1. orthorhombic perovskite HfSrO3 [Pnma], Sr vacancy migration, ion charge: 2, path: the easiest: ML-HSE06 on a learned potential's paths migration energy barrier 3.40 eV
2. amorphous Si20Mg12.8La2.6Ta2.3O62.3: ML-r2SCAN meta-GGA (remark: a learned potential made the glass) estimated electronic gap counting tail states 4.26 eV
3. amorphous In16.7Ge9.7Ga8.2Zn4.3O61.1: ML-r2SCAN+rVV10 (remark: a learned potential made the glass) modulus of elasticity in tension 98 GPa
4. Sn3PbO8 [P3221]: ML-G0W0 with spin-orbit coupling estimated band gap E_g 3.40 eV
5. monoclinic TiO(20-1)/tetragonal Ga2AsP(100) [zincblende (110)] junction: ML-r2SCAN+rVV10 (remark: this method failed a lab check) work of separation per unit area 1.69 J/m^2
6. SrYbO2H2Br2 [P3m1]: ML-r2SCAN meta-GGA average electron effective mass 0.36 m0
7. CoTa2Si [P4mm]: ML-r2SCAN meta-GGA estimated band gap E_g 0.00 eV
8. Te2Ir3Pt [Fm-3m]: ML-r2SCAN meta-GGA estimated band gap E_g 0.00 eV
9. Fe4B6O15 [R3], O self-interstitial: ML-HSE06 hybrid DFT (remark: further charges may be stable) (0/+) charge transition level above the VBM 0.87 eV
10. PtZn2Ge [F-43m]: ML-r2SCAN meta-GGA G-modulus 15.7 GPa
11. amorphous Si22Sr11.4Y4.5O62.1: an ML model of a learned potential ρ_mass 3.38 g/cc
12. cubic Mg2Sn(111)/trigonal SiO2(01-11) heterostructure: ML-r2SCAN+rVV10 with HSE06 band edges E_v(Mg2Sn) - E_v(SiO2) 5.48 eV